Machine-learning estimates, not calculations

[ML-HSE06] silicon, complex of a Cl_i interstitial and a Li interstitial: complex binding energy, Cl_i(0) + Li_i(+1) + e⁻ → Cl_i–Li_i(0) = 0.68 eV
[estimated HSE06] hexagonal La2O3, Si_La-N_i complex: binding energy for E_F pinned at mid-gap = 0.91 eV
[ML-estimated HSE06] monoclinic ZrO2, nearest-neighbour configuration of Ca substituting for Zr and the S-on-O substitution (remark: shallow levels aren't counted): 0/-2 ionization level above the VBM = 2.51 eV
[surrogate r2SCAN] GaP in F-43m, Mo migration by the interstitial mechanism, zinc-blende, charge +2: activation energy for migration = 1.24 eV